ML estimates for real and hypothetical materials (not simulated directly):

formula; symmetry; case; theory; remark; result
silver zinc tin sulfide; I-42m; -; ML-r²SCAN+rVV10; without LO-TO splitting; ω_max(Γ) 350 cm^-1
SrLiZrAsS5; Immm; -; ML-DFT-r2SCAN; -; incompressibility 50.9 GPa
Sr6Lu2TeO12; C2/m; -; ML-DFT-r2SCAN; -; predicted band gap 3.66 eV
Sr4MgSi2N6; Fddd; silicon-site vacancy (V_Si); ML-DFT-HSE06; further charges may be stable; transition level ε(0/-1) measured from the VBM 2.11 eV
R-3m NaHF2(11-20) on P42/mnm SnO2(100), fit 2; -; -; ML-r²SCAN+rVV10 with HSE06 band edges; -; valence-band offset (NaHF2 minus SnO2) -2.45 eV
AlAsP (50% P)/InGaP (56.25% In) heterojunction (substrate: GaAs(001)); -; -; ML-HSE06 + SOC; this method failed a lab check; conduction-band offset (In0.5625Ga0.4375P minus AlAs0.5P0.5) 0.21 eV
amorphous Ge28Si5Se67; -; -; ML-r²SCAN+D3; a learned potential made the glass; predicted gap without tail states 1.71 eV
two-layer CuInP2S6 slab; -; -; ML-r²SCAN+rVV10; this method failed a lab check; work of separation 0.268 J/m^2
LaOSe; Cmce; neutral oxygen-site vacancy (V_O), under oxygen-rich conditions; ML-DFT-r2SCAN; -; formation energy 6.28 eV
Hg2CdZnSe4; P-42m; -; ML-r²SCAN+rVV10; -; shear modulus G 16.0 GPa
largely disordered NbPt in contact with a-ZrO2; -; -; ML-DFT-r2SCAN; "a learned potential made the glass; this method failed a lab check"; effective metal work function 4.04 eV
CaZnGeAs4; P-1; -; ML-DFT-r2SCAN; -; incompressibility 46.7 GPa
RbPb2IBr4; I4/mcm; (001) surface; ML-DFT-r2SCAN; -; specific surface energy 0.14 J/m^2
non-crystalline H-C-Nb-B (32 at.% C, 14 at.% Nb and 13 at.% B, balance H, mass density 2.404 g cm⁻³); -; -; ML-r²SCAN+rVV10; a learned potential made the glass; Young's modulus 264 GPa
Al3Sn3Pd2Pt4; Pmm2; -; ML-DFT-r2SCAN; -; ΔEf -0.75 eV atom⁻¹
iridium (111)–Ti-terminated pentatitanium trisilicide (0001) (Mn5Si3 type) interface; -; -; ML-r²SCAN+rVV10; this method failed a lab check; work of separation 5.09 J/m^2
Pb2HfTiO6; I4mm; oxygen-site vacancy (V_O); ML-DD-RSH-CAM; further charges may be stable; transition level ε(+1/0) measured from the VBM 3.54 eV
In0.3125Al0.4375Ga0.25N/Mg0.375Zn0.625O on In0.375Ga0.625N(0001); -; -; ML-HSE06 + SOC; this method failed a lab check; conduction-band offset (Mg0.375Zn0.625O minus In0.3125Al0.4375Ga0.25N) 0.47 eV
NaLiCd4In2S8; I-42m; diffusion of interstitial sulfur, path: the easiest; ML-HSE06 on a learned potential's paths; -; migration barrier 0.68 eV
Ba2TiCu3WO9; Cmc2_1; T/K = 300; ML-r²SCAN+U; -; lattice thermal conductivity κl in the absence of isotopic disorder 1.42 W m⁻¹ K⁻¹
Tl2VSe2F; P2_1/m; -; ML-DFT-r2SCAN; -; electron band mass 3.0 m₀
GaAsP (18.75% P)/gallium arsenide heterojunction (substrate: Al0.5625Ga0.4375As(001)); -; -; ML-HSE06 + SOC; this method failed a lab check; valence-band offset (GaAs0.8125P0.1875 minus GaAs) -0.05 eV
lanthanum oxychloride (001)/beryllium sulfide (110) junction; -; -; ML-r²SCAN+rVV10; this method failed a lab check; work of separation 0.20 J/m^2
niobium (110)–yttrium tantalate (−111) (M′-fergusonite type) interface; -; -; ML-r²SCAN+rVV10 with HSE06 band edges; -; n-type barrier height 1.44 eV